Estimates, from a fitted model

For each compound: ML-estimated forbidden gap [eV]; ML-estimated thermal conductivity [W m⁻¹ K⁻¹]
RbRu₀.₀₅Nb₀.₉₅Se₂O₇ | 3.39 1.37
Yb0.19Er0.81VO4 | 3.68 5.8
TlGa₀.₀₈Al₀.₉₂Se₂ | 1.87 0.58
SrPSe₄H | 2.67 1.09
MnBi₆S₈I₄ | 1.23 0.70
ordered Zn₃Sn₀.₅Ge₀.₅Se₄ | 1.92 1.45
Ag0.05Ba1.95MgMoO6 | 2.51 4.07
Al4Ga2FeN7 | 3.29 11.0
BaGe₂O₇Zr | 5.17 2.11
C26H12Br4GaO2S2.4Cl9.6 | 2.07 2.13
AgCdAlSe3 | 2.12 0.66
CeKSe₀.₈S₃.₂ | 1.96 1.43
Sr₄S₂.₂₅Se₀.₇₅O | 3.63 2.76
AgPSnSe₄ | 1.68 0.55
LiS₇P₂V | 1.61 1.82
K₂SCl₆ | 2.53 0.97
CuSnInSe₄ | 1.06 1.80
Na₂.₄Re₀.₆As | 0.56 1.77
Tl0.9K0.1InS2 | 2.28 0.80
Ce₂VFeS₆ | 0.46 1.18
Na₂SnSeS₆ | 2.16 1.08
Gd₀.₃Tm₀.₇N | 1.49 6.2
BiCoOS0.2Se0.8 | 0.72 1.77
In₀.₉₂Al₀.₀₈Ag₁.₇₅Sb₅.₇₅Se₁₁ | 0.97 0.54
BeAl₂Se₄ | 3.76 5.4
Sr₃In₂P₄ | 1.36 2.12
Co2.56Ni0.44O4 | 1.30 7.7
Na₂PtI₆ | 1.30 0.77
Cu2Se0.8S0.2 | 1.36 0.83
(NH₄)₂IrBr₆ (space group No. 225) | 2.15 1.20
Ag2Se0.9S0.1 | 0.49 0.255
Ba₃DyP₃O₁₂ | 6.89 1.73